{"formula": "BiRu2O6", "sg": "P-31m", "case": "(0001) facet", "xc": "ML-r²SCAN", "work function [eV]": 4.32}
{"formula": "AgScTe", "sg": "P4/nmm", "case": "(100) facet", "xc": "ML-RPBE", "work function [eV]": 3.69}
{"formula": "TiAsTe4", "sg": "C2/m", "case": "(001) facet", "xc": "ML-r²SCAN+rVV10", "work function [eV]": 5.14}
{"formula": "BaCaCo4Ge4", "sg": "P4/mmm", "case": "(103) facet", "xc": "ML-r²SCAN", "work function [eV]": 3.67}